Machine-learning estimates, not calculations

compound; theory; remark; ideal work of separation [J m-2]
Sr3BiN(110) on top of K2Te(111); ML-estimated r²SCAN+rVV10; -; 0.5
Ti2GaC(0001) on top of TaP(103); ML-estimated r²SCAN+rVV10; -; 4.3
P3112 V6C5(0001) on Cmc21 Al4CO4(110); ML-estimated r²SCAN+rVV10; this method failed a lab check: work of separation; 1.7
I4/mmm WSi2(001) on Cmcm TiSi2(010); ML-estimated r²SCAN+rVV10; -; 3.5
ZrSiO4(100) with a Cu3Au(111) overlayer; ML-estimated r²SCAN+rVV10; this method failed a lab check: a work of adhesion's change between two substrates; 0.8
Pt2Ge(10-10) on top of BaPd(010); ML-estimated r²SCAN+rVV10; -; 1.9
Ag3Sn(001) on top of Ba3MgNb2O9(0001); ML-estimated r²SCAN+rVV10; this method failed a lab check: work of separation; 1
BaSnO3(100) on top of FeSe2(101); ML-estimated r²SCAN+rVV10; -; 0.7
TmAu(100) on top of P(010); ML-estimated r²SCAN+rVV10; this method failed a lab check: work of separation; 2.2
TcP3(100) on top of BaAu2O4(100); ML-estimated r²SCAN+rVV10; -; 3.2
P-4m2 AlGaAs2(100) [zincblende (110)] on Pnma SrSnO3(001); ML-estimated r²SCAN+rVV10; -; 2
MnGa(001) on top of Ta(110); ML-estimated r²SCAN+rVV10; -; 4.7